Properties predicted by machine learning for materials that may not exist (not simulated directly).

Crystal, Space group, Case, Theory, Result
rubidium zinc scandium sulfide RbZnScS3, Cmcm, -, ML-r2SCAN meta-GGA, mh* 0.78 m₀
In11NO15, P1, -, ML-r2SCAN meta-GGA, mh* 6.6 m₀
Mg3ZnH4WN14O5, P-1, -, ML-r2SCAN+rVV10, mh* 7.7 m₀
C19H15BrN2O, P-1, -, ML-r2SCAN+rVV10, mh* 8.5 m₀
AgInTiSe4, Ima2, -, ML-r2SCAN meta-GGA, mh* 0.60 m₀
C4H7GaO8, P63/mmc, -, ML-r2SCAN meta-GGA, mh* 5.9 m₀
H5NO7Se2W, P21/m, -, ML-r2SCAN+U, mh* 4.8 m₀
TlS6F2, C2/m, -, ML-r2SCAN+rVV10, mh* 1.68 m₀
calcium scandium copper oxide CaScCuO3, Cmcm, -, ML-r2SCAN meta-GGA, mh* 2.81 m₀
magnesium zinc arsenide MgZn2As2, P-3m1, carriers: holes, "ML-HSE06 with spin-orbit coupling where it matters, averaged at 300 K", average hole effective mass (HSE06) 0.41 m₀
Hf3O32Pb3Ti9V2, P222, -, ML-r2SCAN meta-GGA, mh* 3.3 m₀
C21H30CuF6In, R3, -, ML-r2SCAN+rVV10, mh* 15.7 m₀
SiTeS, P21/c, -, "ML-HSE06 with spin-orbit coupling where it matters, averaged at 300 K, over all directions", average hole effective mass (HSE06) 1.51 m₀
sodium lithium indium fluoride Na3Li3In2F12, Ia-3d, -, ML-r2SCAN meta-GGA, mh* 17.4 m₀
potassium actinium zinc oxide KAcZnO3, C2/m, -, ML-r2SCAN meta-GGA, mh* 2.72 m₀
Ag2Bi2S3Se, Imm2, -, ML-r2SCAN meta-GGA, mh* 0.35 m₀
potassium thallium copper fluoride K2Tl3Cu5F15, I4/mcm, -, ML-r2SCAN meta-GGA, mh* 2.82 m₀
Cl6HKPd, P1, -, ML-r2SCAN+rVV10, mh* 4.5 m₀
sodium barium bromide NaBaBr3, Pnma, -, ML-r2SCAN+rVV10, mh* 3.16 m₀
C2H7CuNO6P2, P21/c, -, ML-r2SCAN+rVV10, mh* 12.8 m₀
potassium aluminum oxide KAl11O17, P63/mmc, -, ML-r2SCAN meta-GGA, mh* 3.4 m₀
potassium copper protactinium selenide KCuPaSe3, Cmcm, -, ML-r2SCAN+rVV10, mh* 27.8 m₀
AsO3Sr, P21/c, -, ML-r2SCAN meta-GGA, mh* 4.6 m₀
H6I4N6O5, P21, -, ML-r2SCAN+rVV10, mh* 3.3 m₀
As4Ca3K6P9, Cm, -, ML-r2SCAN+rVV10, mh* 1.99 m₀
aspartic acid, P21, -, ML-r2SCAN+rVV10, mh* 7.0 m₀
Be4Ga3AgAs4O16, C2/c, -, ML-r2SCAN meta-GGA, mh* 10.6 m₀
Lu2O9P4, F222, -, ML-r2SCAN+U, mh* 1.75 m₀
cadmium sulfate, Pnma, -, ML-r2SCAN meta-GGA, mh* 2.68 m₀
O7Si2W, Pa-3, -, ML-r2SCAN+rVV10, mh* 5.9 m₀
Cd2Cl12CsKV2, Pm, -, ML-r2SCAN+U+rVV10, mh* 12.2 m₀
BaCaFNaO6Si2, P212121, -, ML-r2SCAN meta-GGA, mh* 9.0 m₀